Estimates from a network trained on simulations (not first-principles results)

When Y3ZrScSi4IrW3 [F-43m] is calculated with ML-DFT (r2SCAN), the RMS Fermi velocity is 2.6 ×10⁵ m/s.